# Neural-network predictions for possibly hypothetical materials (not calculations)

With ML-r²SCAN+rVV10, we obtain for a (1 0 1)-oriented surface of Zn3WO6 [P-421m] a VBM depth below vacuum of 6.86 eV.
Calculations on interstitial H in Ca2(Se2O5)(SeO3) [P-1] (in the growth that favours it most) with ML-r²SCAN with HSE06 band edges (remark: further charges may be stable) yield a defect formation energy with EF halfway between the VBM and CBM of 0.91 eV.
With ML-DFT-r2SCAN, we obtain for a (11-26)-oriented surface of NbFe3Ga3 [R-3m] a work function φ of 4.33 eV.
Calculations on amorphous B54Ta36Nb10 oxide with ML-r²SCAN+rVV10 (remark: a learned potential made the glass) yield a ρ of 4.67 g/cm3.